All results below come from a machine-learned surrogate that estimates what the named method would give; none is a calculation or measurement. Some random noise has been added.

The predicted relaxed separation work (lower of the values for leaving the impurity on the film or on the substrate) for Ir(001) on Ta3N5(011) with F impurities at 2.7e14 cm⁻² between them (remark: this method failed its lab check), using surrogate r²SCAN+rVV10, is 2.3 J/m².
Question: For Sn(100) in contact with Ta-terminated TaB2(0001) across an interface containing a sheet density of 3.0e14 F atoms per cm² (remark: this method has passed no lab check, and failed one on pairs that react), what is the interfacial work of separation (both surfaces relaxed, impurity retained by the one that binds it more strongly) in surrogate r²SCAN+rVV10? Answer: 2.3 J/m².
Here the film-substrate work of separation (including relaxation, with the impurity remaining on the surface where it is more stable) for Pt(111) bonded to polar orthorhombic hafnia-structured ZrO2(210) with 0.12 ML of C in between (remark: this method failed a lab check: a work of adhesion's change between two substrates) is given by surrogate r²SCAN+rVV10 as about 1.40 J/m².
If you need the interfacial work of separation for Au(001) on α-cristobalite-structured SiO2(101) with 12.2 atoms of H per square nanometre trapped beneath the film (remark: this method failed a lab check: a work of adhesion's change between two substrates), surrogate r²SCAN+rVV10 gives about 0.3 J/m².
We report the surrogate r²SCAN+rVV10 interfacial work of separation for an overlayer of Cr(110) on Ta2C(0001) with O impurities at 1.1e15 cm⁻² at the buried interface (remark: this method has passed no lab check, and failed one on pairs that react) as 2.02 J/m².
The value we adopt for the surrogate r²SCAN+rVV10 impurity-modified work of separation of the NiAl(110)/TiO2-terminated SrTiO3(001) junction incorporating 8.8 C atoms per square nanometre (remark: this method failed a lab check: a work of adhesion's change between two substrates) is 1.16 J/m².
